1. thortveitite-type indium pyrosilicate, substitutional Cl impurity at the O site, under the most favorable growth conditions for the defect: ML-r²SCAN with HSE06 band edges (remark: further charges may be stable) ΔHf (EF = E_VBM + Eg/2) 1.35 eV
2. thallium iron oxide TlFeO₂ [No. 136]: ML-r²SCAN+U effective mass of a hole (m*h) 1.87 mₑ
3. Ta₅Mo₃ intermetallic [No. 10], (001) surface plane: ML-DFT (r2SCAN) Ead of S using r²SCAN -3.46 eV
4. platinum sulfide Pt₅S₄ [No. 14]: ML-r²SCAN, from the Fermi surface average Drude plasma frequency 2.98 eV
5. Pbcn CaNb2O6(010) on 4H SiC(11-20): ML-r²SCAN+rVV10 with HSE06 band edges valence band step from SiC to CaNb₂O₆ -2.84 eV
6. Nb₃SBr₇ [No. 156], H interstitial defect: ML-DD-RSH-CAM (remark: further charges may be stable) ε(0/-1) − Ev 1.64 eV
7. MnNb(PO₄)₂ [No. 11], (010) surface plane: ML-DFT (r2SCAN) ionization potential (IP) 5.69 eV
8. Mg₂Ti₂Co₂Se₅O₄ [No. 1], Se vacancy, under the most favorable growth conditions for the defect: ML-r²SCAN with HSE06 band edges (remark: further charges may be stable) ΔHf (EF = E_VBM + Eg/2) 1.27 eV
9. V5SiSbAs [C2/m]: ML-DFT (r2SCAN) predicted band gap 0.00 eV
10. CoSeO₄·H₂O [No. 15]: ML-r²SCAN+U and HSE06 clamped-ion dielectric permittivity ε(∞) 2.89
11. Li₃BH₆ [No. 14]: ML-r²SCAN+rVV10 electron effective mass 0.75 mₑ
12. Zn(0001)/ZrO2-terminated BaZrO₃(001) stack: ML-r²SCAN+rVV10 with HSE06 band edges electron Schottky barrier 1.59 eV